Estimates, from a fitted model

Columns: ML-estimated atomic volume [Å³]; ML-estimated polycrystalline shear modulus [GPa]; ML-estimated polycrystalline bulk modulus [GPa]
ErGe6Li6, 17.25, 35, 52
Ni3PrSr2O7 (space group Pmmm), 12.38, 68, 130
K0.9Cs0.1Au5, 20.8, 26, 90
AlNaSi2H2S7, 21.4, 11, 20
Hf2S4Yb, 20.4, 47, 90
GdSi2Sr2, 28.6, 32, 48
RbYPbSe3, 30.7, 18, 30
PrPO3, 13.62, 46, 100